These calculated values have been blurred a little, so none is exact

β-silicon nitride, tin interstitial migration, q=+2 by approximate r2SCAN meta-GGA -> migration barrier (along [0 0 1]) 0.45 eV
monoclinic zirconium dioxide (No. 14), complex formed by a magnesium substitutional on zirconium and hydrogen in an interstitial position by approximate HSE06 hybrid DFT (remark: the host may rearrange around Mg_Zr–H_i(+1)) -> transition level below conduction band (+1/-1) 4.51 eV
HfZrO4 (Pc), Ti on Hf's site next to Y on Zr's site, an ordered alloy by approximate HSE06 hybrid DFT -> binding energy (positive if they attract) (between neutral defects) 0.4 eV
zincite (zinc(II) oxide), complex formed by a magnesium substitutional on zinc and a zinc vacancy defect by approximate HSE06 hybrid DFT -> binding energy (positive if they attract) (Mg_Zn(0) + v_Zn(-1) → Mg_Zn–v_Zn(-1)) 0 eV
ZnTe (F-43m), Li migration by the interstitial mechanism, zinc-blende, charge +1 by approximate HSE06 hybrid DFT -> migration barrier (in all three dimensions) 0.05 eV
cubic yttria, complex formed by a hafnium substitutional on yttrium and an oxygen vacancy defect by approximate HSE06 hybrid DFT -> transition level above valence band (-1/-2) 5.85 eV
3C-silicon carbide, gold interstitial migration, q=+1 by approximate r2SCAN meta-GGA -> migration barrier (in all three dimensions) 2.07 eV
hexagonal boron nitride, complex formed by boron on the nitrogen site and a magnesium substitutional on boron by approximate HSE06 hybrid DFT (remark: B_N–Mg_B(-3) has rearranged away from the named sites; B_N–Mg_B(-3) may not be converged) -> transition level above valence band (-1/-3) 5.15 eV